Crystal  Space group  System  Theory  Remark  Result
N2Si3  Pbcn  Ga on Si's site  ML-DD-RSH-CAM  further charges may be stable  (0/1-) acceptor level above the valence band 0.3 eV
Ni2HfGa  Fm-3m  (110) surface  ML-r²SCAN  -  surface energy per unit area 1.8 J m-2